| Formula | Symmetry | Case | Functional | Remark | Result |
|---|---|---|---|---|---|
| SrMo3B4O12 | P1, #1 | - | ML-hybrid DFT (HSE06) | - | estimated energy band gap 1.43 eV |
| Fm-3m PbSe(110) on R-3m TlBiS2(01-12) | - | - | ML-r2SCAN+rVV10 with HSE06 band edges | - | VBO (PbSe relative to TlBiS2) 0.27 eV |
| RuCa15O16 | Im-3m, #229 | Ga atom occupying a Ru lattice site, Δμ at the growth limit of lowest defect ΔHf | ML-r2SCAN with HSE06 band edges | further charges may be stable | ΔHf (EF = E_VBM + Eg/2) 0.65 eV |
| amorphous Mg53As23Al24 oxide | - | - | ML-DFT (r2SCAN) | a learned potential made the glass | estimated electronic gap counting tail states 3.58 eV |
| Ni4Co2U3 (111) | P-1, #2 | - | ML-DFT (r2SCAN) | - | ΔE_ads(COOH) at the r²SCAN level -2.17 eV |
| Sc4NiN3 (310) | P4/mmm, #123 | - | ML-DFT (r2SCAN) | - | surface energy per unit area 1.52 J m-2 |
| SiLaPON glass (22 at.% Si, 14 at.% La, 4 at.% P, 30 at.% O and 30 at.% N) | - | - | ML-DFT (r2SCAN) | a learned potential made the glass | total dielectric constant (electronic + ionic) 14.4 |
| Nb3Ge on top of AlP(110) | - | - | ML-DFT (r2SCAN) | - | interfacial energy per unit area (γ_int) 0.73 J m-2 |
| NiAl(110) in contact with LiTaO3(11−20) | - | - | ML-r2SCAN+rVV10 with HSE06 band edges | - | n-type Schottky barrier 1.14 eV |
| a-HfO2/Hf3Mn interface | - | - | ML-DFT (r2SCAN) | a learned potential made the glass; this method failed a lab check | effective gate work function φm,eff 3.50 eV |
| PSN | P42nm | - | ML-DFT (r2SCAN) | without LO-TO splitting | ω_max(Γ) 1200 cm⁻¹ |
| Pd4Ag6In3Mg2 | I4/mmm, #139 | - | ML-DFT (r2SCAN) | - | plasma energy 6.80 eV |